compound	space group	functional	elastic constant (C44) [GPa]
Ba4CaB3Bi6	Im-3m	ML-r²SCAN	17
Ca3Mg2Al	P-3m1	ML-r²SCAN	16
Zr2CuAl	P4/mmm	ML-r²SCAN	69
PrP2N2	P4/mbm	ML-r²SCAN	56
Na3SF6	Cmc21	ML-r2SCAN+rVV10	12
HgMn5O7F	P21	ML-r2SCAN+U	34
Zr3NiIrRuAl3	P-3m1	ML-r²SCAN	78
Sr-Ca-Cd compound Sr21Ca3Cd8	R-3m	ML-r²SCAN	9
Zr3Al3N	Fd-3m	ML-r²SCAN	95
Sr6InSi3Pd2Rh	Pmm2	ML-r²SCAN	21
Y3Sc4Co4Sb4P4	Pm	ML-r²SCAN	67
ZrFe2Zn	Fm-3m	ML-r²SCAN	63